A fitted model's guesses (not calculations).

With ML-G0W0 with spin-orbit coupling, we obtain for B4Ga3O12Tl (R32) an estimated E_gap of 3.97 eV.
Calculations on BeCdTe2 (Cm) with ML-r2SCAN+rVV10 yield a m_e* of 0.36 m_e.
Calculations on La12Nd6O44Ti3V3Zn8 (P2/c) with ML-HSE yield a high-frequency relative permittivity of 4.71.
Calculations on Pt2Sn (Pnma) with ML-r2SCAN, quasi-harmonic to first order yield a mean linear thermal expansion coefficient at 300 K from r2SCAN of 12.9 ×10⁻⁶ K⁻¹.
With ML-HSE06 with spin-orbit coupling where it matters, averaged at 300 K, over all directions, we obtain for Ba3In4N7Y (Pnma) an average hole effective mass (HSE06) of 1.44 m_e.
Calculations on zinc zirconium boron phosphorus oxide glass (Zn0.82Zr0.08B0.06P0.04O1.17) with ML-r2SCAN+rVV10 (remark: a learned potential made the glass) yield a formation energy of -1.90 eV atom⁻¹.
With an ML model of a learned potential, we obtain for SiTaAlON glass (26 at.% Si, 6.9 at.% Ta, 3.3 at.% Al, 43.4 at.% O and 20.4 at.% N) a specific mass of 3.72 g/cc.
With ML-r²SCAN, we obtain for Nb12VO12 (P4/mbm) a shear modulus of elasticity of 143 GPa.
Calculations on the Cr(110)–Pb-terminated PbTiO3(100) interface with ML-r2SCAN+rVV10 (remark: this method failed a lab check) yield a W_sep of 1.25 J m-2.
With ML-r2SCAN+rVV10, we obtain for the S–Se exchange defect in Be2SSe (P2_1/m) (charge: 0) an E_f (close antisite pair) of -0.08 eV.
With ML-r2SCAN0, we obtain for Bi3Cu3Hg2NiSe9 (P2_12_12_1) a high-frequency relative permittivity of 12.2.
Calculations on Ba0.5Pb0.5Hf0.5Sn0.5O3/SrHf0.5Ti0.5O3 on Ba0.5Sr0.5Hf0.25Sn0.75O3(001) with an ML model of a dielectric-dependent hybrid+SOC (remark: this method failed a lab check) yield a VBM of Ba0.5Pb0.5Hf0.5Sn0.5O3 relative to SrHf0.5Ti0.5O3 of 0.34 eV.